Task: estimate the ML-r2SCAN+rVV10 with HSE06 band edges result for a BeS(110)/BiNbO4(010) junction.
Answer: VBM of BeS relative to BiNbO4 -0.87 eV

Task: estimate the ML-r²SCAN result for Mg2InFe3O8 (space group R3).
Answer: formation energy per atom -2.07 eV per atom